Estimates, from a fitted model

# ML-estimated average atomic volume [Å³]; ML-estimated thermal conductivity κ [W/(m K)]; ML-estimated formation enthalpy [eV/atom]
CsMg4P3: 24.7 2.90 -0.8
Cs8SnSb4: 46.7 0.401 -0.58
Cs₄H₃LiO₁₆Se₄ (P4₁): 17.83 0.91 -1.4
Gd3TeCl3O6: 16.58 1.63 -2.8
YK₅O₄ (P4₂/nmc): 20.4 2.31 -2.0
Li₂TeH₆SO₁₀: 9.95 1.12 -1.4
CaGa₀.₀₆Ge₂.₉₄: 21.0 13.0 -0.35
Br2GaO6Sb12: 23.8 1.05 -0.78
Cd₂Pd₄Ce: 18.22 19.9 -0.61
GaK₄P₄ClO₉: 17.71 1.50 -2.3
Cs2TaBr6: 34.8 0.452 -1.6
Mn3H9Si2N4Cl2: 12.08 2.45 -0.63
Zn₃H₁₄S₃N₂O₁₆: 9.25 1.07 -1.2
InH₂C₆Se₄P₀.₈As₁.₂Cl₄: 21.0 1.30 -0.12
Yb₃Se₄Si₄: 21.9 2.82 -1.2
Cu₂CoZr₂F₁₄: 13.88 1.90 -3.0